Estimates, from a fitted model

# ML-estimated enthalpy of formation [eV/atom]; ML-estimated modulus of rigidity [GPa]
In0.1Ge0.9: 0.02 35.6
LiGa6: -0.13 30.8
Cu6SnO8: -0.9 39.6
YbSi: -0.73 46.0
In41Rh8: -0.27 26.5
Dy2Ge3Ni8: -0.53 60
La2I3Cl3: -2.3 13.7
NaH3SeO5: -1.2 13.0